Surrogate-model predictions

We ran ML-hybrid DFT (HSE06) on Ta hopping between interstitial positions in Ge (Fd-3m) (diamond-cubic, q=+1) and found that its migration barrier is 1.43 eV. When the Fe–Ba complex (Fe<sub>Sn</sub>–Ba<sub>Sn</sub>) in alpha-SnO (P4/nmm) is calculated with ML-estimated hybrid DFT (HSE06), the binding energy (neutral defects, energy cost of separating the pair) is 0.17 eV. When Au on Si's site next to Au on Si's site in diamond cubic Si (Fd-3m) is calculated with ML-predicted hybrid DFT (HSE06), the binding energy ((Au<sub>Si</sub>–Au<sub>Si</sub>)<sup>-2</sup> from Au<sub>Si</sub><sup>-1</sup> + Au<sub>Si</sub><sup>-1</sup>, energy cost of separating the pair) is 1.27 eV. When Zn-vacancy-assisted migration of Zn-site Zr in ZnS (F-43m) (zinc-blende, q=0) is calculated with ML-estimated DFT (r2SCAN), the migration barrier is 1.55 eV. When the vacancy–N complex (V<sub>Si</sub>–N<sub>O</sub>) in quartz (SiO<sub>2</sub>) (P3<sub>2</sub>21) is calculated with ML-hybrid DFT (HSE06), the binding energy (neutral defects, energy cost of separating the pair) is 3.3 eV. We ran surrogate hybrid DFT (HSE06) on Na on Ge's site next to S on O's site in alpha-quartz GeO2 (P3121) and found that its binding energy ((Na<sub>Ge</sub>–S<sub>O</sub>)<sup>+2</sup> from Na<sub>Ge</sub><sup>+1</sup> + S<sub>O</sub><sup>+1</sup>, energy cost of separating the pair) is 5.36 eV. We ran estimated hybrid DFT (HSE06) on the O–Sn complex (O<sub>i</sub>–Sn<sub>Al</sub>) in wurtzite AlN and found that its binding energy ((Sn<sub>Al</sub>–O<sub>i</sub>)<sup>-3</sup> from Sn<sub>Al</sub><sup>-1</sup> + O<sub>i</sub><sup>-2</sup>, energy cost of separating the pair) is -0.12 eV. We ran ML-hybrid DFT (HSE06) on the Zn–Li complex (Zn<sub>Ga</sub>–Li<sub>Ga</sub>) in ZB GaAs (remark: shallow levels aren't counted) and found that its (-3/-2) level's depth below the conduction band minimum is 0.62 eV. We ran ML-predicted hybrid DFT (HSE06) on the O–Hf complex (O<sub>N</sub>–Hf<sub>Ga</sub>) in wurtzite GaN and found that its binding energy ((Hf<sub>Ga</sub>–O<sub>N</sub>)<sup>+2</sup> from Hf<sub>Ga</sub><sup>+1</sup> + O<sub>N</sub><sup>+1</sup>, energy cost of separating the pair) is -0.52 eV. When Mg-vacancy-assisted migration of Mg-site Sb in MgO (Fm-3m) (rock-salt, q=+1) is calculated with ML-estimated hybrid DFT (HSE06), the migration barrier is 3.15 eV. When the W–N complex (W<sub>Ca</sub>–N<sub>F</sub>) in fluorite CaF<sub>2</sub> is calculated with ML-hybrid DFT (HSE06) (remark: shallow levels aren't counted), the (-2/-1) level relative to the valence band maximum is 7.96 eV. When N hopping between interstitial positions in SiC (P6<sub>3</sub>mc) (4H, q=+1) is calculated with ML-DFT (r2SCAN), the migration barrier is 2.1 eV. When the vacancy–C complex (V<sub>O</sub>–C<sub>O</sub>) in wurtzite ZnO is calculated with estimated hybrid DFT (HSE06) (remark: shallow levels aren't counted), the (-1/0) level relative to the valence band maximum is 2.11 eV. We ran estimated hybrid DFT (HSE06) on the Be–Sc complex (Be<sub>i</sub>–Sc<sub>Al</sub>) in θ-Al<sub>2</sub>O<sub>3</sub> (C2/m) and found that its binding energy (neutral defects, energy cost of separating the pair) is 0.48 eV. When the Re–O complex (Re<sub>Si</sub>–O<sub>N</sub>) in beta-Si<sub>3</sub>N<sub>4</sub> (P6<sub>3</sub>/m) is calculated with ML-estimated hybrid DFT (HSE06) (remark: shallow levels aren't counted), the (-3/-2) level relative to the valence band maximum is 5.32 eV. When W hopping between interstitial positions in MoS<sub>2</sub> (P6<sub>3</sub>/mmc) (bulk 2H, q=+2) is calculated with estimated DFT (r2SCAN), the migration barrier is 1.3 eV. When Co hopping between interstitial positions in HfSiO<sub>4</sub> (I4<sub>1</sub>/amd) (zircon-type, q=+3) is calculated with ML-predicted DFT (r2SCAN), the migration barrier is 0.84 eV. When the C–Sb complex (C<sub>i</sub>–Sb<sub>C</sub>) in diamond (C) is calculated with ML-hybrid DFT (HSE06) (remark: shallow levels aren't counted), the (+1/+2) level relative to the valence band maximum is 0.09 eV. When the W–N complex (W<sub>Zn</sub>–N<sub>Te</sub>) in zinc-blende ZnTe is calculated with ML-predicted hybrid DFT (HSE06), the binding energy (Fermi level in the middle of the gap, energy cost of separating the pair) is 0.59 eV. We ran ML-predicted hybrid DFT (HSE06) on Mn on Hf's site next to O on Zr's site in HfZrO4 (Pc) (an ordered alloy) (remark: shallow levels aren't counted) and found that its (-5/-4) level relative to the valence band maximum is 4.43 eV. When the C–Ca complex (C<sub>i</sub>–Ca<sub>Sn</sub>) in rutile SnO<sub>2</sub> is calculated with surrogate hybrid DFT (HSE06), the binding energy ((Ca<sub>Sn</sub>–C<sub>i</sub>)<sup>0</sup> from Ca<sub>Sn</sub><sup>-2</sup> + C<sub>i</sub><sup>+2</sup>, energy cost of separating the pair) is 2.69 eV. When Be on In's site next to Sn on In's site in bixbyite In2O3 (Ia-3) is calculated with ML-predicted hybrid DFT (HSE06) (remark: shallow levels aren't counted), the (0/+1) level relative to the valence band maximum is 0.86 eV. When the Mn–F complex (Mn<sub>i</sub>–F<sub>O</sub>) in monoclinic ZrO<sub>2</sub> is calculated with ML-predicted hybrid DFT (HSE06), the binding energy (neutral defects, energy cost of separating the pair) is 0.91 eV. We ran ML-estimated hybrid DFT (HSE06) on the complex formed by Cu at an interstitial site and B-site Cu in h-BN (P6₃/mmc) and found that its binding energy ((Cu<sub>B</sub>–Cu<sub>i</sub>)<sup>0</sup> from Cu<sub>B</sub><sup>-1</sup> + Cu<sub>i</sub><sup>+1</sup>, energy cost of separating the pair) is 2.8 eV. We ran surrogate hybrid DFT (HSE06) on the Fe–Al complex (Fe<sub>La</sub>–Al<sub>La</sub>) in hexagonal La<sub>2</sub>O<sub>3</sub> (P-3m1) and found that its binding energy ((Al<sub>La</sub>–Fe<sub>La</sub>)<sup>-3</sup> from Al<sub>La</sub><sup>0</sup> + Fe<sub>La</sub><sup>-3</sup>, energy cost of separating the pair) is 0.32 eV. We ran ML-hybrid DFT (HSE06) on the O–Nb complex (O<sub>i</sub>–Nb<sub>Y</sub>) in cubic Y<sub>2</sub>O<sub>3</sub> and found that its binding energy (Fermi level at the conduction band minimum, energy cost of separating the pair) is 0.23 eV. When the Sb–Mn complex (Sb<sub>In</sub>–Mn<sub>Ga</sub>) in InGaZnO<sub>4</sub> (P2/m) (an ordered alloy) is calculated with surrogate hybrid DFT (HSE06), the binding energy ((Mn<sub>Ga</sub>–Sb<sub>In</sub>)<sup>+3</sup> from Mn<sub>Ga</sub><sup>+1</sup> + Sb<sub>In</sub><sup>+2</sup>, energy cost of separating the pair) is -0.53 eV. When the Se–C complex (Se<sub>O</sub>–C<sub>Hf</sub>) in monoclinic HfO<sub>2</sub> (P2<sub>1</sub>/c) is calculated with estimated hybrid DFT (HSE06), the binding energy ((C<sub>Hf</sub>–Se<sub>O</sub>)<sup>+8</sup> from C<sub>Hf</sub><sup>+2</sup> + Se<sub>O</sub><sup>+6</sup>, energy cost of separating the pair) is 3.11 eV. When the Cr–Zn complex (Cr<sub>i</sub>–Zn<sub>Si</sub>) in sinoite (Si<sub>2</sub>N<sub>2</sub>O) is calculated with ML-predicted hybrid DFT (HSE06), the binding energy ((Zn<sub>Si</sub>–Cr<sub>i</sub>)<sup>0</sup> from Zn<sub>Si</sub><sup>-1</sup> + Cr<sub>i</sub><sup>+1</sup>, energy cost of separating the pair) is 2.84 eV. When Cl on O's site next to Zr on Ti's site in rutile TiO2 (P42/mnm) is calculated with ML-predicted hybrid DFT (HSE06), the binding energy ((Cl<sub>O</sub>–Zr<sub>Ti</sub>)<sup>+3</sup> from Cl<sub>O</sub><sup>+3</sup> + Zr<sub>Ti</sub><sup>0</sup>, energy cost of separating the pair) is -0.15 eV. We ran ML-estimated DFT (r2SCAN) on Ba hopping between interstitial positions in Ga<sub>2</sub>O<sub>3</sub> (C2/m) (β-phase, q=+2) and found that its migration barrier is 1.02 eV. We ran ML-predicted DFT (r2SCAN) on C-vacancy-assisted migration of C-site Ni in TaC (Fm-3m) (rock-salt) and found that its migration barrier is 4.1 eV.